Approximate values: calculated results with some random noise added.

For a system consisting of N incorporated on Ge or Si sites at the boundary between the Si0.75Ge0.25 layer and the underlying Si(001) (1.69 × 10¹⁴ atoms per square centimeter) (remark: another sort of site lies lower; the alloy is an ordered stand-in; a nearly equal site gives another shift), the approximate r²SCAN E_seg (from bulk Si) is about -0.19 eV.
Q: What is the approximate r²SCAN ΔE_seg (Si0.5Ge0.5 bulk → interface) for Sn incorporated on Ge or Si sites at the boundary between the Si0.5Ge0.5 layer and the underlying Si(110) (1.19 × 10¹⁴ atoms per square centimeter) (remark: the alloy is an ordered stand-in)? A: about 0.0 eV.
For interstitial F at the Al0.5Ga0.5As/GaAs(001) interface (0.78 × 10¹⁴ atoms per square centimeter), we find the approximate r²SCAN ΔE_seg (Al0.5Ga0.5As bulk → interface) to be -0.05 eV.
Entry for Cu (interstitial) at the boundary between the Si0.75Ge0.25 layer and the underlying Si(001) (0.84 × 10¹⁴ atoms per square centimeter) (remark: the alloy is an ordered stand-in): approximate r²SCAN ΔE_seg (Si0.75Ge0.25 bulk → interface) = about -0.09 eV.
Approximate r²SCAN E_seg (from bulk Si) for Sb incorporated on Ge or Si sites at the boundary between the Si0.75Ge0.25 layer and the underlying Si(001) (0.84 × 10¹⁴ atoms per square centimeter) (remark: the alloy is an ordered stand-in): -0.01 eV.
Estimated ΔE_seg (GaN bulk → interface) for Be in place of Ga or In at the interface of In0.25Ga0.75N on GaN(0001) (2.85×10¹⁴ per cm²) (approximate HSE): -0.18 eV.
The approximate r²SCAN value of the ΔE_seg (GaP bulk → interface) for Cu as an interstitial at the interface of GaP on Si(001) (0.84×10¹⁴ per cm²) is -0.75 eV.
